## amorphous Ho2O3 on GaN
ML-r2SCAN with hybrid band edges results
remark: a learned potential made the glass; this method failed a lab check; 4f levels left out
electron injection barrier: 1.23 eV

## amorphous Y0.9Hf0.1O1.13N0.28/ML WSe2 interface
ML-r2SCAN with hybrid band edges results
remark: a learned potential made the glass; this method failed a lab check
electron injection barrier: 2.48 eV

## amorphous Hf66Zr13Al12Si9 oxide
ML-r2SCAN+rVV10 results
remark: a learned potential made the glass
formation energy: -3.60 eV per atom

## TiSi2(010) [Fddd] grown on tetragonal Sr2ZnN2(001)
ML-r2SCAN+rVV10 results
remark: this method failed a lab check
interface separation energy: 1.32 J m⁻²